Provenance: each value below was estimated by a machine-learned model emulating the named method, and none was calculated or measured. Some random noise has been added.

Turning to the first-neighbour pair formed by one S atom in an interstitial position and one As atom in place of a host Si atom in silicon, the estimated HSE06 pair dissociation energy (energy needed to split the neutral pair into isolated neutral defects) amounts to 0.5 eV.
For the binding energy (cost of moving the two defects far apart, all species neutral) of a defect pair in Si2N2O with substitutional Cd on the Si site next to Nb occupying one N site, estimated HSE06 yields 3.50 eV.
The entry for substitutional P on the Si site sitting between the Ti3Rh5 (relaxed from COD 1523696) film and the Si(111) surface (remark: an idealized interface) records the estimated r2SCAN interface segregation energy (referenced to the dopant inside the semiconductor, negative if the best interface site attracts it) as -0.84 eV.
Estimated HSE06 neutral-state binding energy for the nearest-neighbour pair of W on the Si sublattice and a single Au atom replacing Si in 3C-SiC: about 1.3 eV.
We consider the first-neighbour pair formed by the Pd interstitial and one Ti atom in place of a host Si atom in silicon, for which the estimated HSE06 neutral complex binding energy is 2.05 eV.
As for an overlayer of Cr(110) on Ta2O5(111) (B-type pentoxide structure) with C at a coverage of 0.50 ML at the buried interface (remark: this method failed a lab check: a work of adhesion's change between two substrates), the relaxed adhesion energy (work per area to split the interface, minimized over which surface keeps the impurity) with estimated r2SCAN+rVV10 comes out at 0.5 J/m².
The estimated HSE06 prediction for the binding energy (cost of moving the two defects far apart, all species neutral) of a complex of Zr substituting for Ga and O substituting for As at nearest-neighbour separation in zinc-blende GaAs is 1.5 eV.
This section concerns the first-neighbour pair formed by a single Ni interstitial and an extra B atom between lattice sites in GaN (P63mc), whose neutral-pair binding energy in estimated HSE06 is about 2.2 eV.
The estimated r2SCAN data give the work of adhesion (energy per area to part the interface into relaxed surfaces, leaving the impurity where the energy is lower) for Al(111) bonded to HfO2(101) (tetragonal zirconia structure) with Ti at a dose of 6.7e14 cm^-2 in between (remark: not checked against measurements) as about 2.1 J/m2.
Estimated HSE06 | the Na interstitial and substitutional Br on the Sb site on neighbouring sites in GaSb (F-43m) (remark: all defects neutral) | binding energy | 0.6 eV
The short answer is that the estimated r2SCAN energy of segregation (dopant at the optimal interface site minus dopant in the semiconductor) for the EuSi2/Si(001) heterointerface hosting an extra Ta atom between lattice sites (remark: an idealized interface) is about -2.27 eV.
Within estimated HSE06, the pairing energy (isolated neutral defects minus neutral pair, positive if bound) for a complex of an extra Ru atom between lattice sites and Al occupying one Ge site at nearest-neighbour separation in SiGe, ordered as zinc blende (the real alloy is random) comes to 1.47 eV.
For the bulk-to-interface transfer energy (dopant energy at the best interface site minus that in the semiconductor) of Ru at an interstitial site in the interfacial region of Ag3Sn/Si(001) (remark: an idealized interface), estimated r2SCAN yields -1.4 eV.
[estimated HSE06] The pair binding energy for the nearest-neighbour configuration of Zr at an interstitial site and the Pd-on-Si substitution in SiGe (F-43m) (remark: all defects neutral) is about 2.2 eV.
Using estimated r2SCAN+rVV10, we find that the relaxed film-substrate work of separation for Ru(0001) on LiAlO2(100) (γ-LiAlO2 structure) with 0.87 ML of Si where the two meet (remark: this method failed a lab check: a work of adhesion's change between two substrates) is 0.7 J/m2.
